| crystal | method | remark | electron barrier from the first layer into the second [eV] |
|---|---|---|---|
| Ga₀.₈₁₂₅Al₀.₁₈₇₅N/ZnO interface (substrate: ZnO(0001)) | ML-HSE06 + spin-orbit coupling | this method failed a lab check | -0.5 |
| In₀.₇₅Al₀.₂₅As₀.₃₁₂₅P₀.₁₂₅Sb₀.₅₆₂₅/Cd₀.₁₈₇₅Zn₀.₈₁₂₅Te interface (substrate: Zn₀.₁₈₇₅Cd₀.₈₁₂₅Te(001)) | ML-HSE06 + spin-orbit coupling | this method failed a lab check | 0.8 |
| AlP/AlP₀.₇₅As₀.₂₅ interface (substrate: GaP(110)) | ML-HSE06 + spin-orbit coupling | this method failed a lab check | 0.0 |
| Ga₀.₈₇₅In₀.₁₂₅As/Zn₀.₃₁₂₅Cd₀.₁₈₇₅Mg₀.₅S₀.₄₃₇₅Se₀.₅₆₂₅ interface (substrate: GaAs(001)) | ML-HSE06 + spin-orbit coupling | this method failed a lab check | 0.3 |
| AlAs0.5P0.5/Zn0.375Cd0.625S on InP(001) | ML-HSE06 + spin-orbit coupling | this method failed a lab check | -0.3 |
| GaSb₀.₆₂₅As₀.₃₇₅/AlSb₀.₈₁₂₅As₀.₁₈₇₅ interface (substrate: GaAs(001)) | ML-HSE06 + spin-orbit coupling | this method failed a lab check | -0.2 |
| Ge₀.₈₇₅Si₀.₁₂₅/Ge₀.₂₅Si₀.₇₅ interface (substrate: Ge₀.₉Sn₀.₁(001)) | ML-HSE06 + spin-orbit coupling | this method failed a lab check | -0.6 |
| Ga₀.₅₆₂₅In₀.₄₃₇₅P/GaSb₀.₁₈₇₅As₀.₈₁₂₅ interface (substrate: In₀.₁₂₅Al₀.₈₇₅As(001)) | ML-HSE06 + spin-orbit coupling | this method failed a lab check | -0.2 |
| In₀.₃₇₅Al₀.₁₂₅Ga₀.₅As₀.₃₇₅Sb₀.₆₂₅/AlSb interface (substrate: GaSb(001)) | ML-HSE06 + spin-orbit coupling | this method failed a lab check | 0.8 |
| GaSb₀.₄₃₇₅As₀.₅₆₂₅/GaSb₀.₂₅As₀.₇₅ interface (substrate: In₀.₂₅Ga₀.₇₅As(001)) | ML-HSE06 + spin-orbit coupling | this method failed a lab check | -0.1 |
| Ga₀.₃₇₅In₀.₆₂₅Sb/Al₀.₈₁₂₅In₀.₁₈₇₅P interface (substrate: InAs(001)) | ML-HSE06 + spin-orbit coupling | this method failed a lab check | -0.2 |
| AlAs0.5Sb0.5/InP0.6875Sb0.3125 on In0.875Al0.125As(001) | ML-HSE06 + spin-orbit coupling | this method failed a lab check | -0.7 |
| In0.4375Ga0.5625As0.5625P0.4375/AlAs0.875P0.125 on GaAs(001) | ML-HSE06 + spin-orbit coupling | this method failed a lab check | 0.2 |
| In0.1875Ga0.8125As/In0.375Al0.5Ga0.125P on InP(110) | ML-HSE06 + spin-orbit coupling | this method failed a lab check | 0.6 |
| In₀.₂₅Al₀.₆₂₅Ga₀.₁₂₅As/Al₀.₄₃₇₅In₀.₅₆₂₅As interface (substrate: InP(110)) | ML-HSE06 + spin-orbit coupling | this method failed a lab check | -0.2 |
| Ge₀.₉₆₈₇₅Si₀.₀₃₁₂₅/ZnSe interface (substrate: AlAs(110)) | ML-HSE06 + spin-orbit coupling | this method failed a lab check | 0.1 |
| In0.9375Al0.0625P/Si0.1875Ge0.8125 on InAs(001) | ML-HSE06 + spin-orbit coupling | this method failed a lab check | -0.3 |
| InSb₀.₃₇₅As₀.₆₂₅/AlSb₀.₈₁₂₅As₀.₁₈₇₅ interface (substrate: GaSb(001)) | ML-HSE06 + spin-orbit coupling | this method failed a lab check | 1.1 |
| Mg₀.₀₉₃₇₅Si₀.₉₀₆₂₅/Ge₀.₀₆₂₅Si₀.₉₃₇₅ interface (substrate: Ge(110)) | ML-HSE06 + spin-orbit coupling | this method failed a lab check | 0.0 |
| Ga₀.₆₈₇₅In₀.₃₁₂₅As/Ga₀.₆₂₅In₀.₃₇₅P interface (substrate: In₀.₆₂₅Al₀.₃₇₅As(001)) | ML-HSE06 + spin-orbit coupling | this method failed a lab check | 0.5 |
| In0.625Ga0.375As0.9375P0.0625/In0.1875Al0.5Ga0.3125As0.3125Sb0.6875 on GaAs0.25Sb0.75(001) | ML-HSE06 + spin-orbit coupling | this method failed a lab check | 1.0 |
| Cd₀.₄₃₇₅Zn₀.₅₆₂₅Se/Ge₀.₉₃₇₅Si₀.₀₆₂₅ interface (substrate: Zn₀.₆₂₅Cd₀.₃₇₅Se(001)) | ML-HSE06 + spin-orbit coupling | this method failed a lab check | 0.0 |
| In₀.₁₈₇₅Al₀.₇₅Ga₀.₀₆₂₅As₀.₁₈₇₅P₀.₈₁₂₅/In₀.₄₃₇₅Ga₀.₅₆₂₅As₀.₅P₀.₅ interface (substrate: CdS₀.₆₈₇₅Se₀.₃₁₂₅(001)) | ML-HSE06 + spin-orbit coupling | this method failed a lab check | -0.2 |
| InP₀.₅₆₂₅As₀.₄₃₇₅/Ga₀.₀₆₂₅In₀.₉₃₇₅P interface (substrate: GaAs₀.₇₅P₀.₂₅(001)) | ML-HSE06 + spin-orbit coupling | this method failed a lab check | 0.2 |
| GaP₀.₁₈₇₅As₀.₈₁₂₅/Al₀.₆₂₅In₀.₃₇₅P interface (substrate: InP(001)) | ML-HSE06 + spin-orbit coupling | this method failed a lab check | 0.2 |
| Al₀.₁₂₅In₀.₈₇₅As/In₀.₅₆₂₅Ga₀.₄₃₇₅As₀.₁₂₅P₀.₈₇₅ interface (substrate: GaSb(001)) | ML-HSE06 + spin-orbit coupling | this method failed a lab check | 0.3 |
| AlSb/InSb₀.₂₅As₀.₇₅ interface (substrate: InAs(001)) | ML-HSE06 + spin-orbit coupling | this method failed a lab check | -1.3 |
| Ge₀.₈₁₂₅Si₀.₁₈₇₅/Ga₀.₂₅Al₀.₇₅As interface (substrate: GaAs(110)) | ML-HSE06 + spin-orbit coupling | this method failed a lab check | 0.2 |
| In₀.₁₈₇₅Al₀.₆₈₇₅Ga₀.₁₂₅As/AlSb interface (substrate: GaSb(110)) | ML-HSE06 + spin-orbit coupling | this method failed a lab check | 0.8 |
| In0.4375Al0.5625As0.5625Sb0.4375/In0.1875Ga0.8125Sb on InP(001) | ML-HSE06 + spin-orbit coupling | this method failed a lab check | 0.0 |
| AlSb/In₀.₃₁₂₅Ga₀.₆₈₇₅As₀.₄₃₇₅Sb₀.₅₆₂₅ interface (substrate: AlSb(001)) | ML-HSE06 + spin-orbit coupling | this method failed a lab check | -1.1 |
| AlP₀.₆₂₅As₀.₃₇₅/Ga₀.₀₆₂₅Al₀.₉₃₇₅As interface (substrate: In₀.₀₆₂₅Al₀.₉₃₇₅As(001)) | ML-HSE06 + spin-orbit coupling | this method failed a lab check | 0.3 |